{"compound": "Ti2AuIr5", "space_group": "No. 216", "method": "ML-r²SCAN", "electronic density of states at the Fermi level N(E_F) [per eV per atom]": 0.486}
{"compound": "Cs3RbEu4Mo8O32", "space_group": "C2", "method": "ML-r²SCAN", "magnetic moment per atom [Bohr magnetons per atom]": 0.429}
{"compound": "Ta3W4C3", "space_group": "No. 164", "method": "ML-r²SCAN", "12 component of the elastic stiffness tensor in Voigt notation [GPa]": 201}
{"compound": "ordered Zr0.75Ti0.25Ni2", "space_group": "No. 156", "method": "ML-r²SCAN", "current spin polarization [%]": -2}
{"compound": "Cu4IrPdGe2", "space_group": "No. 187", "method": "ML-r²SCAN", "total DOS at the Fermi energy calculated with SOC [per eV per atom]": 0.341}
{"compound": "CuZn2InS4", "space_group": "I-42m", "method": "ML-r²SCAN", "m*_DOS,h [m0]": 2.12}
{"compound": "Si/GaAs0.0625P0.8125Sb0.125 heterojunction, (001) orientation, at the in-plane lattice constant of Si0.6875Ge0.3125", "method": "ML-HSE06 + spin-orbit coupling", "predicted band gap of GaAs0.0625P0.8125Sb0.125 [eV]": 1.49}
{"compound": "C4H4O6Pb", "space_group": "P212121", "method": "ML-r2SCAN shifted to the HSE06 gap + spin-orbit coupling", "predicted onset energy in excess of the band gap E_g [eV]": 0.064}